A fitted model's guesses for materials that may not exist (not first-principles results):

When Hf3Sc2C4 in Cmcm is calculated with ML-r²SCAN, the widest phonon gap is 72 cm-1. We ran ML-HSE on chlorine at the oxygen position (Cl_O) in C8H8O2 in P2_1/c (remark: further charges may be stable) and found that its transition level below conduction band (+1/0) is 2.00 eV. When InScSr2O5 in Ima2 is calculated with ML-r²SCAN, the electron polaron binding is 125 meV. We ran ML-r²SCAN on Ba2Sr3Ca9Al27Ir9 in R-3m and found that its resistivity times mean free path along worst axis is 56 ×10⁻¹⁶ Ω m². When MnCo(TeO3)2 in C2 is calculated with ML-r2SCAN+U shifted to the HSE06 gap, the efficiency of an ideal solar cell 0.5 μm thick by direct absorption is 1.5 %. We ran ML-r²SCAN on CdMgSi2As4 in I-4 and found that its ionic permittivity is 2.22. We ran ML-r²SCAN on Co15Se8S12 in C2/m and found that its elastic constant (C66) is 51.6 GPa. We ran ML-r²SCAN on RbK2YF6 in P1 and found that its estimated least direct gap is 6.95 eV. We ran ML-r²SCAN on In2Ba3Ge7 in R-3m and found that its states at Fermi level with spin-orbit coupling is 0.290 per eV per atom. We ran ML-r²SCAN on Zn24AlZr2Hf6Ge3 in P4mm and found that its interband ε2 (0.5 eV) is 57. We ran ML-r²SCAN on AlIrReTa in Pmmn and found that its hydrostatic bulk modulus is 279 GPa. We ran ML-HSE on C10H18N2O3 in P2_1 and found that its estimated band gap with spin-orbit coupling is 6.26 eV. We ran ML-HSE on Au6Al5Ba3KS20 in P2/m and found that its reflectance below the gap is 0.151. We ran ML-r²SCAN on MgIr2Ag in P4/mmm and found that its interband ε2 (5 eV) is 5.56. When CuBeIrHf5 in Pmm2 is calculated with ML-r²SCAN, the size of the spin polarisation at Fermi level is 2.6 %. When Y4PbSeS2 in I4/mmm is calculated with ML-r²SCAN, the Debye temperature is 320 K.